Estimated by a model fitted to DFT

* monoclinic HfO2, F_O-Nb_Hf pair: ML-HSE06 binding energy of the complex formed via F_O(+1) + Nb_Hf(+1) → F_O–Nb_Hf(+2) -0.31 eV
* 4H-SiC, complex of Sn substituting for Si and a C_i interstitial: ML-estimated HSE06 binding energy (attraction positive) for Sn_Si(0) + C_i(-2) → Sn_Si–C_i(-2) -0.05 eV